Estimates, from a fitted model

Columns: ML-estimated volume per atom [Å³/atom]; ML-estimated linear thermal expansion coefficient [ppm/K]; ML-estimated shear modulus [gigapascals]; ML-estimated formation energy [eV/atom]; ML-estimated polycrystalline bulk modulus [GPa]
Sm<sub>3</sub>Co<sub>3</sub>Ni<sub>2</sub>Se<sub>3</sub>F<sub>9</sub> = 15.50 13 34 -2.5 75
Co<sub>3</sub>As<sub>2</sub> (space group Pnma, #62) = 13.01 13 66 -0.24 146
NaSn<sub>4</sub> = 29.4 20 11 -0.15 35.0
TlSbAs2S7 = 25.0 19 12 -0.20 19.2
K<sub>5</sub>Pb<sub>2</sub>O<sub>6</sub> (space group P31m, #157) = 19.39 22 17 -1.4 40.8
YH<sub>5</sub>S<sub>2</sub>O<sub>8</sub> = 10.86 21 15 -1.6 31.0
K0.2Tl0.8LuMo2O8 = 15.06 12 26 -2.4 64
Ga<sub>8</sub>O<sub>10</sub>Cl<sub>3</sub> = 13.58 9 48 -2.1 96
BaRbP<sub>3</sub>H<sub>3</sub>Br<sub>3</sub>O<sub>6</sub> = 18.99 28 10 -1.8 18.6
Ba<sub>6</sub>Co<sub>5</sub>O<sub>15</sub> = 14.22 13 45 -2.1 105
Ba<sub>2</sub>LuCu<sub>3</sub>S<sub>6</sub> = 21.6 15 30 -1.5 57
Nb<sub>0.97</sub>Ni<sub>0.03</sub>As = 17.29 8 90 -0.72 175
SbSe<sub>4</sub>Ag<sub>5</sub> = 22.8 20 12 -0.17 41.5
H<sub>14</sub>C<sub>4</sub>SeBr<sub>2</sub>N<sub>2</sub> (space group C2/c, #15) = 11.08 31 6.7 -0.22 12.2
ZnH<sub>10</sub>Sb<sub>2</sub>N<sub>4</sub>O<sub>8</sub> = 10.16 23 12 -0.9 23.4
K3Ce3Be2Zn6S14 = 22.3 14 23 -1.5 45.0